Estimates, from a fitted model

# ML-estimated band gap energy [eV]
CrAl2Pb6O12 2.23
Cu2Ti2N2O11 2.61
ReSrTeO5F2 3.04
CaReClO4 3.44
V3GdBa2O11 3.04
P4/nmm RbBiSeO 1.26
Gd4Br6O3 5.21
La4Te3O4 1.52
TiNb0.5P0.5O4 2.72
AlN0.98Sb0.02 5.24
La0.9212Nd0.0588FeO3 2.16
NdCsGeS4 3.29
In5NaTe8 1.18
H1.97Cl0.03 13.30
Y3AuO6 2.73
Li0.5K0.5EuH3 1.68
Ca3P0.8N0.2Cl3 3.03
Ag3La2KTe5 1.32
Mn0.91Zn0.09SiN2 3.70
CoBaCO3 2.43
Ba4SCl6 5.41
HBaBrO 5.83
BI2.8Br0.2 3.27
Mn1.9Ga0.25Fe0.75O4 1.73